Learned estimates of DFT results for possibly hypothetical materials.

Calculations on a Sn_Pr center in aragonite-type PrBO3 (at the allowed chemical potentials that minimize its formation energy) with ML-r2SCAN with HSE06 band edges (remark: further charges may be stable) yield an energy of formation for net charge 0 with the electron chemical potential at the VBM of 2.3 eV. With ML-r²SCAN, we obtain for Fe3PdC (iron palladium carbide) (space group #115) a θ_Debye of 421 K. Calculations on Fe2In3MnTiTaLa8 (space group #139) with ML-r²SCAN yield an optical dielectric constant (real part, 633 nm) of -1. With ML-r²SCAN, we obtain for MgSc2CSb (space group #123) an interband ε_2 averaged over 800–2500 nm of 11. With ML-r²SCAN, we obtain for CsVOBr4 (space group C2) a bandgap (r2SCAN, SOC not included) of 1.1 eV. Calculations on t-HfO2(101) surface (from the bulk band edges) with ML-r²SCAN yield an electron affinity of 2.3 eV. With ML-r²SCAN, we obtain for La5ZnSn3 intermetallic (space group #216) an RMS Fermi velocity of 2.2 ×10⁵ m/s. Calculations on Ca3B7O13I (space group F-43c) with ML-r2SCAN+U yield a phonon free energy F_ph(50 K) of 111 meV atom⁻¹.